Values estimated by a neural network for known or invented materials.

When Tl(0001)/BeO(11−20) (wurtzite structure) is calculated with ML-r2SCAN+rVV10 (remark: this method failed a lab check), the separation work is 0.35 J m⁻².
We ran ML-r2SCAN on sodium scandium gold oxide (NaSc4AuO8) [P1] and found that its electron effective mass is 2.8 m0.
When amorphous Ge29Si9As9Se53 (at.%) is calculated with ML-r2SCAN+rVV10 (remark: a learned potential made the glass), the volumetric mass density is 4.29 g/cc.
When a BePO2N(10-1) slab [P21] is calculated with ML-r2SCAN, the VBM depth below vacuum is 7.22 eV.
We ran ML-r2SCAN on a neutral Sn-site vacancy in CrSnY4 intermetallic [P6/mmm] (Sn-rich conditions) and found that its defect formation enthalpy ΔHf is 3.40 eV.
When Zn(0001)/Ta-terminated Ta2B(001) (CuAl2 structure) is calculated with ML-r2SCAN+rVV10 (remark: this method failed a lab check), the separation work is 3.36 J m⁻².
When the (10-11) surface of Ba2Zn3Sb2O2 [R3m] (from the bulk band edges) is calculated with ML-HSE06, the VBM depth below vacuum is 3.46 eV.
We ran ML-r2SCAN on Ti2Pd3Pt3 intermetallic [P63/mmc] and found that its ωp is 2.05 eV.